Machine-learning estimates, not calculations

[ML-predicted r²SCAN+rVV10] BeO (10-10) [P6₃mc] on top of CaGa₄O₇ (100) [C2/c]: ideal work of separation (W_sep) = 1.77 J m-2
[ML-predicted r²SCAN+rVV10] TiIr₃ (111) [Pm-3m] on top of Na₂S (111) [Fm-3m] (remark: this method failed a lab check: work of separation): ideal work of separation (W_sep) = 0.59 J m-2
[ML-predicted r²SCAN+rVV10] MoS₂ (0001) [R3m] on top of Sr₂NI (0001) [R-3m]: ideal work of separation (W_sep) = 0.16 J m-2
[ML-predicted r²SCAN+rVV10] Pd (100) [Fm-3m] on top of NaBr (100) [Fm-3m] (remark: this method failed a lab check: work of separation): ideal work of separation (W_sep) = 0.71 J m-2
[ML-predicted r²SCAN+rVV10] Fm-3m Li3Sb(110) on P42/mnm ZnF2(100): ideal work of separation (W_sep) = 1.45 J m-2
[ML-predicted r²SCAN+rVV10] ZrSe₃ (101) [P2₁/m] on top of SrTiO₃ (100) [Pm-3m]: ideal work of separation (W_sep) = 0.53 J m-2
[ML-predicted r²SCAN+rVV10] NiAl (110) bonded to KTaO₃ (110) (remark: this method failed a lab check: a work of adhesion's change between two substrates): separation work = 0.91 J m-2
[ML-predicted r²SCAN+rVV10] KLaO₂ (10-14) [R-3m] on top of CdSe (11-20) [P6₃mc]: ideal work of separation (W_sep) = 0.59 J m-2
[ML-predicted r²SCAN+rVV10] Ti₃InN (111) [Pm-3m] on top of Ag₂SO₄ (001) [Fddd] (remark: this method failed a lab check: work of separation): ideal work of separation (W_sep) = 2.73 J m-2
[ML-predicted r²SCAN+rVV10] Os (10-11) [P6₃/mmc] on top of YPt₂ (111) [Fd-3m]: ideal work of separation (W_sep) = 4.4 J m-2
[ML-predicted r²SCAN+rVV10] Y₄C₅ (110) [Pbam] on top of CuBS₂ (110) [I-42d] (remark: this method failed a lab check: work of separation): ideal work of separation (W_sep) = 1.56 J m-2
[ML-predicted r²SCAN+rVV10] Ti₃AlC₂ (0001) [P6₃/mmc] on top of Fe (111) [Im-3m]: ideal work of separation (W_sep) = 4.18 J m-2
[ML-predicted r²SCAN+rVV10] MoS₂ (0001) [R3m] on top of LaSeF (10-12) [P6₃/mmc]: ideal work of separation (W_sep) = 0.44 J m-2
[ML-predicted r²SCAN+rVV10] Os (0001) bonded to Co-terminated CoSi (111) (remark: this method has passed no lab check, and failed one on pairs that react): separation work = 4.07 J m-2
[ML-predicted r²SCAN+rVV10] P6/mmm YCu5(10-10) on I4/mmm Gd2BiO2(001): ideal work of separation (W_sep) = 2.4 J m-2
[ML-predicted r²SCAN+rVV10] Hf₂Ge (112) [I4/mcm] on top of Al₂O₃ (01-12) [R-3c] (remark: this method failed a lab check: work of separation): ideal work of separation (W_sep) = 1.99 J m-2
[ML-predicted r²SCAN+rVV10] P63/mmc Pt2Si3(0001) on F-43m AlP(111)A (remark: this method failed a lab check: work of separation): ideal work of separation (W_sep) = 2.09 J m-2
[ML-predicted r²SCAN+rVV10] Na (100) [Im-3m] on top of MgSe (100) [Fm-3m] (remark: this method failed a lab check: work of separation): ideal work of separation (W_sep) = 0.47 J m-2
[ML-predicted r²SCAN+rVV10] Co₂FeAl (111) [Fm-3m] on top of Th (111) [Fm-3m]: ideal work of separation (W_sep) = 4.25 J m-2
[ML-predicted r²SCAN+rVV10] Ti (10-11) [P6₃/mmc] on top of TaS₃ (10-2) [P2₁/m]: ideal work of separation (W_sep) = 3.58 J m-2
[ML-predicted r²SCAN+rVV10] MgF₂ (101) [P4₂/mnm] on top of BeO (10-10) [P6₃mc]: ideal work of separation (W_sep) = 1.5 J m-2
[ML-predicted r²SCAN+rVV10] NdGa₂ (10-12) [P6/mmm] on top of PbTiO₃ (110) [Pm-3m] (remark: this method failed a lab check: work of separation): ideal work of separation (W_sep) = 2.17 J m-2
[ML-predicted r²SCAN+rVV10] Ni₃Sn₄ (100) [C2/m] on top of Nb₃Au (100) [Pm-3n]: ideal work of separation (W_sep) = 3.74 J m-2
[ML-predicted r²SCAN+rVV10] IrO₂ (101) [P4₂/mnm] on top of ZrW₂ (111) [Fd-3m]: ideal work of separation (W_sep) = 5.97 J m-2